Estimates, from a fitted model

ML-estimated Debye temperature θ_D [kelvin]:
FeGeS3 277
Ho3B7Ag 557
TmV6Sn6 [P6/mmm] 400
CeGe3.12Pd0.88 262
LiCu3Ru4O12 516
TiFeSb 347
La3Al4Pd4 245
Co1.15Fe0.85CrGa 416
Zr5Al3RhRu6 322
ScAu0.04Ni0.96 383
Rh7P 368
Fe0.81Co0.19As2 477
Zr8O3 335
Ca3.77Sm0.23Bi3 180
Ba0.92Ce0.08Pb3 130
CrCoSnRu 297